## Ba₃STe₂ (space group Cmce), T/K = 300
ML-r2SCAN+rVV10 results
frequency at 50% cumulative lattice thermal conductivity: 35.7 cm^-1